Estimates only: a machine-learned model predicted what each named method would give, and no value below is a calculation or measurement. Some random noise has been added.

When In (101) on Mo-terminated CuAl2-type Mo2B (001) with 3.8e14 H atoms per square centimetre between them (remark: not checked against measurements) is treated with surrogate r²SCAN, the impurity-modified work of separation is 2.0 J m-2.
Evaluating the work of separation for Mo (110) on B-type pentoxide-type Nb2O5 (111) with 1.2e15 Si atoms per square centimetre where the two meet (remark: this method failed a lab check: a work of adhesion's change between two substrates) with surrogate r2SCAN+rVV10 gives 1.14 J m-2.
Next is substitutional Be at the interface between Pd and SiGe (100) (remark: an idealized interface), where surrogate r²SCAN puts the energy of segregation (dopant at the optimal interface site minus dopant in the semiconductor) at about -1.31 eV.
The table lists the surrogate HSE pair binding energy (neutral defects, energy released on pairing) for a complex of interstitial zirconium and palladium at a substitutional site in α-Ge as about 1.9 eV.
The entry for a Na–Ti defect pair (Na_Si–Tiᵢ) in Si records the surrogate HSE binding energy (positive if they attract) (between neutral defects) as 2.9 eV.
According to surrogate HSE, the sequential binding energy (energy with which the preformed neutral cluster holds one further neutral interstitial) for the Mn interstitial bound to the SV complex in diamond cubic Si equals 2.5 eV.
Using surrogate HSE, we find that the E<sub>bind</sub> (isolated defects minus complex) for neutral pair from neutral constituents for Au on Si's site next to In on Si's site in zinc-blende SiGe (F-43m, an ordered alloy) is 0.5 eV.
Note on Sn (100) bonded to Si3N4 (0001) (β-silicon nitride type) with S at 3.3 atoms per nm² in between (remark: not checked against measurements): work of separation after relaxation with surrogate r²SCAN is 0.5 J m-2.
With exchange and correlation described by surrogate HSE, the binding energy for neutral defects (positive = bound) for Ga on Ge's site next to Ru on Si's site in zinc-blende SiGe (F-43m, an ordered alloy) is about 0.3 eV.
With exchange and correlation described by surrogate r²SCAN, the dopant segregation energy for an interstitial Zr atom at the plane of contact between Y2C and Si (100) (remark: an idealized interface) is about -1.60 eV.
